Estimated by a model fitted to DFT

With ML-predicted r2SCAN+rVV10, we obtain for tetragonal SnO₂(101) deposited on tetragonal Sr₄P₂O(101) a work of separation of 1.7 J m-2.
With ML-predicted r2SCAN+rVV10, we obtain for hexagonal NbN(101̄0) deposited on cubic BaO(100) (remark: this method failed a lab check: work of separation) a work of separation of 0.8 J m-2.
With ML-predicted r2SCAN+rVV10, we obtain for trigonal Rb₂PtC₂(101̄0) deposited on hexagonal ZnO(101̄0) a work of separation of 0.5 J m-2.
With ML-predicted r2SCAN+rVV10, we obtain for cubic BaO(100) deposited on β-CdUO₄(010) a work of separation of 0.5 J m-2.
Calculations on C15 ZrW₂(110) deposited on bcc Ra(110) with ML-predicted r2SCAN+rVV10 yield a work of separation of 1.9 J m-2.
Calculations on cubic Co₂MnSi(111) deposited on hexagonal CuS(0001) with ML-predicted r2SCAN+rVV10 yield a work of separation of 3.6 J m-2.
With ML-predicted r2SCAN+rVV10, we obtain for MAX-phase Ti₂GaN(101̄0) deposited on cubic TaC(100) a work of separation of 1.5 J m-2.
Calculations on Cmcm Hf3AlN(010) on R-3c LaCuO3(11-20) with ML-predicted r2SCAN+rVV10 yield a work of separation of 6.5 J m-2.
Calculations on cubic NiAl(111) deposited on tetragonal Nb₅Se₄(110) with ML-predicted r2SCAN+rVV10 yield a work of separation of 1.9 J m-2.
Calculations on hexagonal TiSe(101̄0) deposited on tetragonal MoSi₂(001) with ML-predicted r2SCAN+rVV10 yield a work of separation of 1.4 J m-2.
With ML-predicted r2SCAN+rVV10, we obtain for tetragonal GeO₂(110) deposited on proustite Ag₃AsS₃(112̄0) a work of separation of 0.7 J m-2.
With ML-predicted r2SCAN+rVV10, we obtain for perovskite NdScO₃(100) deposited on orthorhombic BiInO₃(100) a work of separation of 2.6 J m-2.
With ML-predicted r2SCAN+rVV10, we obtain for hexagonal Ru(101̄1) deposited on rhombohedral LaAlO₃(0001) (remark: this method failed a lab check: work of separation) a work of separation of 1.2 J m-2.
Calculations on hexagonal MgB₂(101̄0) deposited on rhombohedral Bi(011̄2) with ML-predicted r2SCAN+rVV10 yield a work of separation of 1.2 J m-2.
Calculations on hexagonal NbSe₂(0001) deposited on orthorhombic RuP₂(010) with ML-predicted r2SCAN+rVV10 (remark: this method failed a lab check: work of separation) yield a work of separation of 0.7 J m-2.
With ML-predicted r2SCAN+rVV10, we obtain for cubic VN(100) deposited on fcc Ni(111) a work of separation of 2.8 J m-2.
Calculations on rhombohedral RbNdO₂(0001) deposited on orthorhombic KCuO₂(110) with ML-predicted r2SCAN+rVV10 yield a work of separation of 0.7 J m-2.
Calculations on orthorhombic BaNb₂O₆(010) deposited on half-Heusler ZrCoBi(110) with ML-predicted r2SCAN+rVV10 yield a work of separation of 1.4 J m-2.
With ML-predicted r2SCAN+rVV10, we obtain for P63/mmc Zr2N2S(0001) on Pnma SrCaSi(001) a work of separation of 1 J m-2.
With ML-predicted r2SCAN+rVV10, we obtain for trigonal BeF₂(101̄0) deposited on monoclinic HgCdO₂(111̄) a work of separation of 1 J m-2.
Calculations on SnO₂(101) covered by Zr(0001) with ML-predicted r2SCAN+rVV10 (remark: this method failed a lab check: a work of adhesion's change between two substrates) yield a work of separation of 6 J m-2.
Calculations on Fd-3m LiGa(110) on Fd-3m HfMo2(110) with ML-predicted r2SCAN+rVV10 yield a work of separation of 3 J m-2.
Calculations on Cmc21 Rb2S3(010) on Pna21 MgGeN2(010) with ML-predicted r2SCAN+rVV10 yield a work of separation of 1 J m-2.
Calculations on trigonal Ta₂C(011̄1) deposited on monoclinic Pb₂O₃(100) with ML-predicted r2SCAN+rVV10 (remark: this method failed a lab check: work of separation) yield a work of separation of 3.5 J m-2.
Calculations on hexagonal Ti(0001) deposited on tetragonal BiOF(001) with ML-predicted r2SCAN+rVV10 (remark: this method failed a lab check: work of separation) yield a work of separation of 2.5 J m-2.
Calculations on orthorhombic CrB(111) deposited on tetragonal BiOI(001) with ML-predicted r2SCAN+rVV10 (remark: this method failed a lab check: work of separation) yield a work of separation of 0.5 J m-2.
Calculations on cubic ErNiSb(110) deposited on antiperovskite K₃AuO(110) with ML-predicted r2SCAN+rVV10 yield a work of separation of 0.8 J m-2.
With ML-predicted r2SCAN+rVV10, we obtain for orthorhombic AgCu₂PS₄(010) deposited on orthorhombic MoO₃(100) a work of separation of 0.2 J m-2.
Calculations on D0a TaNi₃(001) deposited on hexagonal HfB₂(0001) with ML-predicted r2SCAN+rVV10 yield a work of separation of 5.4 J m-2.
Calculations on Mo₂N(100) covered by Be(0001) with ML-predicted r2SCAN+rVV10 (remark: this method has passed no lab check, and failed one on pairs that react) yield a work of separation of 3.3 J m-2.
With ML-predicted r2SCAN+rVV10, we obtain for P4/mbm Nb3Si2(111) on Fm-3m Co(100) a work of separation of 4.2 J m-2.
With ML-predicted r2SCAN+rVV10, we obtain for hexagonal NiSb(101̄0) deposited on hexagonal Ru(0001) a work of separation of 2.4 J m-2.